Rough figures, taken from calculations and perturbed at random

A pair made of oxygen at an interstitial site and a substitutional phosphorus impurity at the germanium site in zinc-blende Si0.5Ge0.5 (compositionally ordered alloy) was studied in approximate hybrid DFT (HSE06), where its association energy (neutral pair from neutral constituents, > 0 is attractive) equals 1.15 eV.
Within approximate hybrid DFT (HSE06), C on O's site next to P on Si's site in alpha-quartz SiO2 [P3221] is found to have an association energy (C_O⁰ + P_Si¹⁺ -> (C_O–P_Si)¹⁺, > 0 is attractive) of 0.06 eV.
Within approximate DFT (r2SCAN), diffusion of the Ga_Ni-Vac_Ni complex in Ni is found to have a migration barrier in all three dimensions of 1.27 eV.
Within approximate hybrid DFT (HSE06), a pair made of a substitutional oxygen impurity at the phosphorus site and a substitutional nitrogen impurity at the phosphorus site in InP is found to have an association energy (N_P⁰ + O_P¹⁺ -> (N_P–O_P)¹⁺, > 0 is attractive) of -0.21 eV.
Within approximate hybrid DFT (HSE06), tungsten hopping between interstitial positions in ordered zinc-blende In0.5Ga0.5As (+2 charge state, unpaired electrons: 2) (remark: The search reached its limit of time before it had tried every likely hop, so a lower path is likelier than usual; If the spin changes on the way, to 4 unpaired electrons, the barrier in HSE06 could be as low as 0.90 eV) is found to have a migration barrier in the (0 0 1) plane of 1.39 eV.
A pair made of a substitutional tin impurity at the hafnium site and a substitutional aluminum impurity at the hafnium site in monoclinic HfO2 [P21/c] was studied in approximate hybrid DFT (HSE06), where its association energy (n-type limit, E_F = E_c, > 0 is attractive) equals -0.08 eV.
A pair made of hydrogen at an interstitial site and an antimony vacancy defect in GaSb was studied in approximate hybrid DFT (HSE06) (remark: v_Sb–H_i can rearrange into a lower defect; v_Sb(-1) can rearrange into a lower defect; v_Sb can rearrange into a lower defect), where its association energy (Vac_Sb¹⁻ + H_i¹⁺ -> (Vac_Sb–H_i)⁰, > 0 is attractive) equals 1.81 eV.
A pair made of a substitutional silicon impurity at the boron site and a substitutional magnesium impurity at the boron site in c-BN was studied in approximate hybrid DFT (HSE06), where its association energy (Mg_B⁰ + Si_B¹⁺ -> (Mg_B–Si_B)¹⁺, > 0 is attractive) equals 0.81 eV.
Within approximate hybrid DFT (HSE06), a pair made of a substitutional oxygen impurity at the sulfur site and a substitutional nitrogen impurity at the sulfur site in molybdenite (MoS2) [P63/mmc] (remark: N_S–O_S(0) has its parts in two layers) is found to have an acceptor level (0/1−) below E_c of 1.45 eV.
F on N's site next to interstitial H in wurtzite GaN [P63mc] was studied in approximate hybrid DFT (HSE06), where its association energy (n-type limit, E_F = E_c, > 0 is attractive) equals 1.6 eV.
Mg on Ga's site next to S on As's site in zinc-blende GaAs [F-43m] was studied in approximate hybrid DFT (HSE06), where its association energy (neutral pair from neutral constituents, > 0 is attractive) equals 2.59 eV.
A pair made of a sulfur vacancy defect and a substitutional rhenium impurity at the tungsten site in tungstenite (WS2) [P63/mmc] was studied in approximate hybrid DFT (HSE06), where its acceptor level (0/1−) above E_v equals 0.8 eV.
Within approximate hybrid DFT (HSE06), a pair made of a silicon vacancy defect and a substitutional germanium impurity at the silicon site in 4H-SiC (remark: Ge_Si–v_Si(0) can rearrange into a lower defect; Ge_Si–v_Si can rearrange into a lower defect) is found to have an acceptor level (0/1−) above E_v of 1.6 eV.
Within approximate hybrid DFT (HSE06), a pair made of a substitutional nitrogen impurity at the oxygen site and a substitutional aluminum impurity at the yttrium site in cubic Y2O3 is found to have an association energy (Al_Y⁰ + N_O¹⁻ -> (Al_Y–N_O)¹⁻, > 0 is attractive) of 0.06 eV.
A pair made of a substitutional gallium impurity at the tin site and a substitutional aluminum impurity at the tin site in rutile SnO2 was studied in approximate hybrid DFT (HSE06), where its double acceptor level (1−/2−) above E_v equals 1.6 eV.
Within approximate hybrid DFT (HSE06), a pair made of a substitutional magnesium impurity at the zirconium site and a substitutional aluminum impurity at the zirconium site in monoclinic ZrO2 [P21/c] (remark: the host may rearrange around Al_Zr–Mg_Zr(-1)) is found to have an association energy (Al_Zr¹⁻ + Mg_Zr⁰ -> (Al_Zr–Mg_Zr)¹⁻, > 0 is attractive) of 0.99 eV.
B on Mg's site in MgO [Fm-3m] was studied in approximate hybrid DFT (HSE06), where its donor level (1+/0) below E_c equals 1.6 eV.
Within approximate DFT (r2SCAN), diffusion of the Co_Ir-Vac_Ir complex in Ir is found to have a migration barrier in all three dimensions of 2.16 eV.
Germanium hopping between interstitial positions in ZnTe (+2 charge state) was studied in approximate DFT (r2SCAN), where its migration barrier in all three dimensions equals 1.75 eV.
Manganese hopping between interstitial positions in θ-Al2O3 (neutral, unpaired electrons: 3) was studied in approximate DFT (r2SCAN), where its migration energy barrier along the [0 1 0] direction equals 0.09 eV.
A pair made of substitutional tin and substitutional gold in Si was studied in approximate hybrid DFT (HSE06), where its acceptor level (0/1−) above E_v equals 0.57 eV.
Within approximate hybrid DFT (HSE06), a pair made of hydrogen at an interstitial site and a hafnium vacancy defect in HfSiO4 [I41/amd] (remark: the host may rearrange around v_Hf–H_i(+2); the host may rearrange around v_Hf–H_i(+1)) is found to have a double donor level (2+/1+) above E_v of 0.72 eV.
A pair made of an aluminum vacancy defect and a substitutional oxygen impurity at the arsenic site in AlAs was studied in approximate hybrid DFT (HSE06) (remark: v_Al can rearrange into a lower defect), where its association energy (E_F = E_v + E_g/2, > 0 is attractive) equals 2.5 eV.
Within approximate hybrid DFT (HSE06), a pair made of a substitutional strontium impurity at the lanthanum site and a substitutional magnesium impurity at the aluminum site in rhombohedral LaAlO3 [R-3c] is found to have an association energy (n-type limit, E_F = E_c, > 0 is attractive) of -0.01 eV.
A pair made of a titanium vacancy defect and a substitutional niobium impurity at the titanium site in rutile TiO2 [P42/mnm] was studied in approximate hybrid DFT (HSE06) (remark: sensitive to the host's soft mode), where its association energy (Nb_Ti¹⁺ + Vac_Ti⁴⁻ -> (Nb_Ti–Vac_Ti)³⁻, > 0 is attractive) equals 0.33 eV.
Diffusion of the Cl_O-Vac_O complex in bixbyite Sc2O3 (+3 charge state) was studied in approximate DFT (r2SCAN), where its migration barrier in all three dimensions equals 1.88 eV.
Within approximate hybrid DFT (HSE06), Ga on Zn's site next to W on In's site in InGaZnO4 [P2/m] (an ordered alloy) is found to have a triple donor level (3+/2+) above E_v of 2.01 eV.
A monovacancy in Ge was studied in approximate hybrid DFT (HSE06), where its double acceptor level (1−/2−) above E_v equals 0.13 eV.
Potassium hopping between interstitial positions in zinc-blende ZnS (+1 charge state) was studied in approximate DFT (r2SCAN) (remark: The lowest form's or the saddle's largest moves, in the smaller cell and then in HSE06, add up to over 0.8 Å, so HSE06's value is less sure), where its migration barrier in all three dimensions equals 0.08 eV.
Within approximate hybrid DFT (HSE06), a pair made of a substitutional zirconium impurity at the aluminum site and a substitutional germanium impurity at the aluminum site in AlN is found to have an acceptor level (0/1−) above E_v of 4.57 eV.
Within approximate hybrid DFT (HSE06), As on C's site next to interstitial C in C [Fd-3m] is found to have an acceptor level (0/1−) below E_c of 0.91 eV.
Within approximate hybrid DFT (HSE06), a pair made of a copper vacancy defect and a substitutional zinc impurity at the copper site in cuprite Cu2O (remark: the host may rearrange around v_Cu(0)) is found to have an association energy (neutral pair from neutral constituents, > 0 is attractive) of 2.81 eV.